compound  method  remark  electron barrier [eV]
Ti3Ir on Si(111)  ML-r²SCAN with HSE06 band edges  this method failed a lab check  0.29
BaSi/diamond(111) interface  ML-r²SCAN with HSE06 band edges  this method failed a lab check  3.80
VP₄/6H-SiC(0001̄) interface  ML-r²SCAN with HSE06 band edges  this method failed a lab check  0.92
PdGa₅/β-Ga₂O₃(010) interface  ML-r²SCAN with HSE06 band edges  this method failed a lab check  0.70
Pd2As on GaN(000-1)  ML-r²SCAN with HSE06 band edges  this method failed a lab check  2.19
YGa₆/GaAs(001) interface  ML-r²SCAN with HSE06 band edges  this method failed a lab check  0.36
Ti2In5 on GaAs(001)  ML-r²SCAN with HSE06 band edges  this method failed a lab check  0.54
NbAu2 on c-BN(001)  ML-r²SCAN with HSE06 band edges  this method failed a lab check  3.06
MgLa on c-BN(001)  ML-r²SCAN with HSE06 band edges  this method failed a lab check  3.43
Pd₃B/c-BN(001) interface  ML-r²SCAN with HSE06 band edges  this method failed a lab check  3.09
Pd₃Pb/O-terminated diamond(001) interface  ML-r²SCAN with HSE06 band edges  this method failed a lab check  2.51
TaV2 on Si(110), with segregated H  ML-r²SCAN with HSE06 band edges  this method failed a lab check  0.42
YCu₅/F-terminated diamond(001) interface  ML-r²SCAN with HSE06 band edges  this method failed a lab check  0.49
MnSi on GaN(000-1)  ML-r²SCAN with HSE06 band edges  this method failed a lab check  0.07
ZrW₂/Ge(111) interface  ML-r²SCAN with HSE06 band edges  this method failed a lab check  0.46
PdCu3 on AlAs(110)  ML-r²SCAN with HSE06 band edges  this method failed a lab check  0.92
Re/AlGaN₂(0001̄) interface  ML-r²SCAN with HSE06 band edges  this method failed a lab check  1.66
ScB₁₂/AlAs(001) interface  ML-r²SCAN with HSE06 band edges  this method failed a lab check  0.63
Pd₂B/ZnTe(110) interface  ML-r²SCAN with HSE06 band edges  this method failed a lab check  1.13
CuSe₂/Si(001) interface, with Be segregation  ML-r²SCAN with HSE06 band edges  this method failed a lab check  0.33
CuS2 on CdTe(110)  ML-r²SCAN with HSE06 band edges  this method failed a lab check  0.45
LaPd₃/CdS(0001) interface  ML-r²SCAN with HSE06 band edges  this method failed a lab check  -0.26
Ag/AlGaN₂(0001̄) interface  ML-r²SCAN with HSE06 band edges  this method failed a lab check  3.32
RhBi/4H-SiC(0001) interface  ML-r²SCAN with HSE06 band edges  this method failed a lab check  1.31
ScNi₂Ga/SiGe(001) interface  ML-r²SCAN with HSE06 band edges  this method failed a lab check  0.39
Nb₃Sn/GaN(0001̄) interface  ML-r²SCAN with HSE06 band edges  this method failed a lab check  0.79
PdCu₃/CdTe(110) interface  ML-r²SCAN with HSE06 band edges  this method failed a lab check  0.18
HfSn/In₂AsP(001) interface  ML-r²SCAN with HSE06 band edges  this method failed a lab check  -0.12
TaSn₂/InP(110) interface  ML-r²SCAN with HSE06 band edges  this method failed a lab check  0.42
NbSn2 on 4H-SiC(000-1)  ML-r²SCAN with HSE06 band edges  this method failed a lab check  2.01
YAu/Si(110) interface, with La segregation  ML-r²SCAN with HSE06 band edges  this method failed a lab check  0.46
ReSi/AlN(0001̄) interface  ML-r²SCAN with HSE06 band edges  this method failed a lab check  1.81